Estimated by a model fitted to DFT

## cubic gallium(III) antimonide, defect pair of Ca replacing Ga and Te replacing Sb
surrogate HSE06 hybrid DFT results
association energy (energy released on pairing) for neutral pair from neutral constituents: 1.3 eV

## ceria (CeO2) (Fm-3m), P on O's site next to interstitial Co
estimated HSE06 hybrid DFT results
association energy (energy released on pairing) for (P(O)-Co(i))′ from P(O)′ + Co(i)^×: 0.71 eV

## m-hafnium dioxide, defect pair of F replacing O and a Cu interstitial
estimated HSE06 hybrid DFT results
association energy (energy released on pairing) for n-type limit, E_F = E_c: 1.06 eV

## elemental silicon-I, defect pair of a Co interstitial and a Fe interstitial
ML-HSE06 hybrid DFT results
association energy (energy released on pairing) for (Co(i)-Fe(i))^•• from Co(i)^• + Fe(i)^•: -0.18 eV

## wurtzite aluminium nitride, defect pair of Ga replacing N and Si replacing Al
ML-estimated HSE06 hybrid DFT results
association energy (energy released on pairing) for (Ga(N)-Si(Al))′ from Ga(N)′′ + Si(Al)^•: 2.03 eV

## CuAu-type In0.5Ga0.5As, defect pair of Re replacing Ga and Ta replacing In, ordered alloy structure
surrogate HSE06 hybrid DFT results
association energy (energy released on pairing) for E_F = E_v + E_g/2: 0.05 eV

## zinc-blende AlAs (F-43m), Sc on Al's site next to Zn on Al's site
ML-predicted HSE06 hybrid DFT results
association energy (energy released on pairing) for neutral pair from neutral constituents: 0.05 eV

## 4H-carborundum, defect pair of B replacing Si and a Cr interstitial
ML-estimated HSE06 hybrid DFT results
association energy (energy released on pairing) for (B(Si)-Cr(i))^× from B(Si)′ + Cr(i)^•: 1.59 eV

## diamond-cubic germanium (Fd-3m), defect pair of a substitutional F atom and an O interstitial
ML-estimated HSE06 hybrid DFT results
association energy (energy released on pairing) for neutral pair from neutral constituents: 1.14 eV

## bixbyite indium sesquioxide (Ia-3), defect pair of Ge replacing In and P replacing O
estimated HSE06 hybrid DFT results
association energy (energy released on pairing) for (Ge(In)-P(O))^•••••• from Ge(In)^• + P(O)^•••••: -0.82 eV

## baddeleyite (zirconium oxide), defect pair of Lu replacing Zr and Sc replacing Zr
ML-estimated HSE06 hybrid DFT results
association energy (energy released on pairing) for (Lu(Zr)-Sc(Zr))′′ from Lu(Zr)′ + Sc(Zr)′: -0.15 eV

## α-quartz silicon(IV) oxide, defect pair of S replacing O and a F interstitial
estimated HSE06 hybrid DFT results
association energy (energy released on pairing) for (S(O)-F(i))^× from S(O)^× + F(i)^×: 1.96 eV

## diamond (carbon), defect pair of a substitutional B atom and a Na interstitial
estimated HSE06 hybrid DFT results
association energy (energy released on pairing) for neutral pair from neutral constituents: 6.55 eV

## alpha-aluminium oxide, defect pair of Be replacing Al and Zr replacing Al
surrogate HSE06 hybrid DFT results
association energy (energy released on pairing) for (Be(Al)-Zr(Al))^× from Be(Al)′ + Zr(Al)^•: 0.81 eV

## monoclinic ordered Hf0.5Zr0.5O2 (Pc), defect pair of Cu replacing Hf and a Fe interstitial, ordered alloy structure
estimated HSE06 hybrid DFT results
association energy (energy released on pairing) for (Cu(Hf)-Fe(i))^× from Cu(Hf)′′ + Fe(i)^••: 2.13 eV

## β-Si3N4 (P63/m), Y on Si's site next to a vacancy of Si
ML-estimated HSE06 hybrid DFT results
association energy (energy released on pairing) for neutral pair from neutral constituents: 2.53 eV